Machine-learning estimates, not calculations

We ran ML-estimated HSE06 on interstitial K next to interstitial vanadium (V, which isn't a vacancy) in diamond cubic Si (space group Fd-3m) and found that its binding energy (positive if they attract) (Fermi level at the valence band's top) is -0.44 eV. We ran ML-estimated HSE06 on Sn substituting for Ga next to Cl in an interstitial position in beta-Ga2O3 (space group C2/m) and found that its binding energy (positive if they attract) (Fermi level at the host's own trapped hole's level) is -0.5 eV.